Na2Hf4UBN9 [Pca2_1, #29] | ML-r²SCAN with spin–orbit coupling | r2SCAN+SOC band gap 1.1 eV
Cu2Ni3Te2S [Fmm2, #42] | ML-r²SCAN+rVV10 | optical reflectivity R at 650 nm 48 %
P21/c La2Si2O7(011) on Fm-3m LaN(100) | ML-r²SCAN+rVV10 | interface dipole potential -1.2 eV
Pd6PtMg [P4/mmm] | ML-r2SCAN | optical reflectivity R at 650 nm 71 %
Ca2B2O5 (dicalcium diborate) [P-1, #2] | ML-r2SCAN | volumetric mass density 2.8 g/cm³
LiNb2Pt4 [I4/mmm, #139] | ML-r2SCAN | ρ_0λ product 12 ×10⁻¹⁶ Ω m²
La2HfGa3Ge4 [P-4m2, #115] | ML-r2SCAN | v_F,rms 5.4 ×10⁵ m/s
AlZr3F15 [R-3c, #167] | ML-r²SCAN+U | elastic modulus c44 74 GPa
HfO2-Ta2O5-PbO-TeO2 glass (24.2 mol% Ta2O5, 8.7 mol% PbO and 6.2 mol% TeO2, balance HfO2) | ML-r²SCAN+rVV10 (remark: a learned potential made the glass) | mean nearest-neighbour bond distance 2.08 Å
PdAuMn4 [P2/m, #10] | ML-r²SCAN+rVV10 | estimated band gap including spin-orbit coupling 0.0 eV
Zr2VTe6 [C2/m, #12] | ML-r²SCAN+rVV10 | elastic modulus c44 20 GPa
C10F18N8S2 [P-3] | ML-r²SCAN+rVV10 shifted to the HSE06 gap | static refractive index n(0) 1.6